Machine-learning estimates for materials that may not exist (not calculations).

When CaCeS2O5 (P4/nmm) is calculated with ML-r2SCAN meta-GGA, the hole effective mass is 9 mₑ.

We ran ML-r2SCAN+rVV10 on trigonal MgMo2N4H2 (P-3m1, #164) and found that its hole effective mass is 0.7 mₑ.

When tetragonal C15H15N3O3S (I-4m2, #119) is calculated with ML-r2SCAN+rVV10, the average electron effective mass is 7 mₑ.

When the (110) facet of cubic Th3Ni3Sb4 (I-43d, #220) is calculated with ML-r2SCAN+rVV10, the E_vac − E_VBM is 4.4 eV.

We ran ML-r2SCAN meta-GGA on tetragonal FrCa2Ta3O10 (P4/mmm, #123) and found that its average electron effective mass is 0.5 mₑ.

When F and K on each other's sites in K3TbF6 (P21/c) (charge: 0) is calculated with ML-r2SCAN meta-GGA, the close anti-site pair energy is 2.5 eV.

We ran ML-r2SCAN meta-GGA on trigonal Zr2Al8Ga3B2Rh5 (P-3, #147) and found that its formation energy is -0.7 eV per atom.

We ran ML-r2SCAN+rVV10 with HSE06 band edges on Fm-3m TiN(100) on P63/mmc LaSeF(10-14), fit 2 (remark: this method failed a lab check) and found that its n-type barrier height is 0.0 eV.